These calculated values have been blurred a little, so none is exact.

For the minimum computed energy of the pair at 4.41 Å relative to the pair at its shortest separation (total charge -2) of a defect pair of an aluminum substitutional on germanium and an aluminum substitutional on germanium (Al$_{Ge}$–Al$_{Ge}$) in argutite (germanium dioxide), approximate r²SCAN yields -0.12 eV.
Checked the approximate r²SCAN minimum computed energy of the pair at 4.42 Å relative to the pair at its shortest separation (total charge -2) for C on O's site next to Si on Hf's site in HfO2 (Pca21) and got 0.97 eV.
Approximate r²SCAN minimum computed energy of the pair at 4.07 Å relative to the pair at its shortest separation (total charge -2) for a defect pair of a nitrogen substitutional on oxygen and a scandium substitutional on hafnium (N$_{O}$–Sc$_{Hf}$) in ferroelectric orthorhombic hafnium oxide: -0.30 eV.
The table lists the approximate r²SCAN minimum computed energy of the pair at 4.4 Å relative to the pair at its shortest separation (total charge +2) for a defect pair of a chlorine substitutional on oxygen and a hafnium substitutional on gallium (Cl$_{O}$–Hf$_{Ga}$) in monoclinic gallium oxide as about -0.3 eV.
The approximate r²SCAN value of the minimum computed energy of the pair at 4.47 Å relative to the pair at its shortest separation (total charge +2) for a defect pair of an aluminum substitutional on zinc and a chlorine substitutional on sulfur (Al$_{Zn}$–Cl$_{S}$) in zincblende zinc sulfide (F-43m) (remark: Al_Zn–Cl_S(+2) is lower with its parts further apart) is about -0.03 eV.
In the case of I on Te's site next to a vacancy of Cd in zinc-blende CdTe (F-43m), the minimum computed energy of the pair at 5.44 Å relative to the pair at its shortest separation (total charge -1) from approximate r²SCAN is 0.62 eV.
The approximate r²SCAN minimum computed energy of the pair at 4.57 Å relative to the pair at its shortest separation (total charge +3) for Nb on Ti's site next to a vacancy of O in rutile TiO2 (P42/mnm) (remark: sensitive to the host's soft mode; Nb_Ti–v_O(+3) may not be converged) is about -0.2 eV.
For F on O's site next to Si on Hf's site in HfSiO4 (I41/amd), the approximate r²SCAN minimum computed energy of the pair at 4.04 Å relative to the pair at its shortest separation (total charge +1) is about 0.87 eV.
For the minimum computed energy of the pair at 4.01 Å relative to the pair at its shortest separation (total charge 0) of a defect pair of tin at a substitutional site and tin at a substitutional site (Sn$_{Ge}$–Sn$_{Ge}$) in diamond-cubic germanium, approximate r²SCAN yields -0.3 eV.
As for K on Sn's site next to a vacancy of O in α-SnO (P4/nmm), the minimum computed energy of the pair at 4.24 Å relative to the pair at its shortest separation (total charge +1) with approximate r²SCAN comes out at 0.4 eV.
Evaluating the minimum computed energy of the pair at 3.9 Å relative to the pair at its shortest separation (total charge +2) for F on O's site next to Si on Sc's site in cubic Sc2O3 (Ia-3) with approximate r²SCAN gives 0.60 eV.
The approximate r²SCAN value of the minimum computed energy of the pair at 3.34 Å relative to the pair at its shortest separation (total charge +1) for B on Si's site next to a vacancy of O in Si2N2O (Cmc21) is about 2.7 eV.
We report the approximate r²SCAN minimum computed energy of the pair at 4.77 Å relative to the pair at its shortest separation (total charge +2) for a defect pair of a fluorine substitutional on oxygen and a niobium substitutional on hafnium (F$_{O}$–Nb$_{Hf}$) in monoclinic hafnium oxide (P2$_1$/c) as about 0.04 eV.
The minimum computed energy of the pair at 4.37 Å relative to the pair at its shortest separation (total charge +2) for a defect pair of a zirconium substitutional on aluminum and a zirconium substitutional on aluminum (Zr$_{Al}$–Zr$_{Al}$) in wurtzite aluminum nitride, according to approximate r²SCAN, is about -0.37 eV.
